# Estimates from a network trained on simulations for real and hypothetical materials

With ML-r²SCAN+rVV10, we obtain for amorphous Ta0.44W0.34Bi0.22O2.45 (remark: a learned potential made the glass) an energy of formation from the elements of -2.47 eV atom⁻¹.